All values below are estimates from a machine-learned model of what the named method would give, not calculations or measurements. Some random noise has been added.

Estimated total binding energy (energy released on assembling the neutral cluster from isolated neutral defects) for a vacant site bordered by one Sb and one Al in substitutional positions in diamond-cubic Ge (Fd-3m) (ML-HSE06): 2.4 eV.
For Cu at an interstitial site attached to the InV cluster in α-Ge, the ML-HSE06 incremental binding energy (separate cluster and interstitial minus the combined complex, all neutral) is 2.5 eV.
ML-HSE06 | the vacancy-centred SbSe3V cluster in diamond-cubic germanium | total binding energy (energy released on assembling the neutral cluster from isolated neutral defects) | 8.1 eV
This section concerns Ba on Si's site next to interstitial Zr in diamond cubic Si (Fd-3m), whose binding energy (positive if they attract) (between neutral defects) in ML-HSE06 is about 2.82 eV.
As for interstitial Fe next to interstitial Ti in diamond-cubic Ge (Fd-3m), the binding energy (positive if they attract) (between neutral defects) with ML-HSE06 comes out at 2.38 eV.
The binding energy of the added interstitial for α-Ge containing interstitial S attached to a vacancy decorated with three In on adjacent substitutional sites (remark: all defects neutral), according to ML-HSE06, is about 4.0 eV.
Within the ML-HSE06 approximation, the total binding energy for a vacancy decorated with three Sn and one P on adjacent substitutional sites in Ge (remark: all defects neutral) takes the value 2.9 eV.
With ML-HSE06, the trapping energy (energy released when the neutral cluster binds one more neutral interstitial) for a vacancy whose nearest neighbours include four B in diamond-cubic germanium with an interstitial Pt atom attached is 3.8 eV.
The ML-HSE06 value of the attachment energy (one extra neutral interstitial joining a neutral cluster, positive if bound) for the complex formed when an interstitial H atom joins a vacant site bordered by one C in substitutional positions in Si is 3.22 eV.
For the binding energy (positive if bound) for neutral pair from neutral constituents of a sodium–palladium defect pair (Na_Ge–Pd_i) in diamond-cubic germanium (No. 227), ML-HSE06 yields 2.4 eV.
For a system consisting of Mn on Si's site next to Sb on Si's site in zinc-blende SiGe (F-43m, an ordered alloy), the ML-HSE06 binding energy (positive if they attract) (between neutral defects) is 1.6 eV.
We report the ML-HSE06 trap binding energy (last interstitial only, all species neutral, positive if trapped) for germanium containing interstitial Mo attached to a vacant site bordered by one C in substitutional positions as 4.37 eV.
